Estimated by a model fitted to DFT

crystal, method, remark, result
Fm-3m Ag(111) on Pm-3n W(100), ML-predicted r²SCAN+rVV10, -, separation work 3.3 J/m2
ScPtSb(100)/LiF(100) interface, ML-predicted r²SCAN+rVV10, -, separation work 0.3 J/m2
BaAg₂(011)/CdZnTe₂(100) [zincblende (110)] interface, ML-predicted r²SCAN+rVV10, this method failed a lab check: work of separation, separation work 0.8 J/m2
SrSn(010)/MgV₂O₆(001) interface, ML-predicted r²SCAN+rVV10, this method failed a lab check: work of separation, separation work 1.2 J/m2
Er(0001)/MoP₂(010) interface, ML-predicted r²SCAN+rVV10, -, separation work 3.4 J/m2
PtSe₂(0001)/RbTbSe₂(101̄1) interface, ML-predicted r²SCAN+rVV10, this method failed a lab check: work of separation, separation work 0.3 J/m2
Tc(101̄1)/WO₃(001) interface, ML-predicted r²SCAN+rVV10, this method failed a lab check: work of separation, separation work 1.6 J/m2
Sb(0001) on LaOCl(001) (matlockite structure), ML-predicted r²SCAN+rVV10, this method failed a lab check: a work of adhesion's change between two substrates, ideal work of separation (W_sep) 0.3 J/m2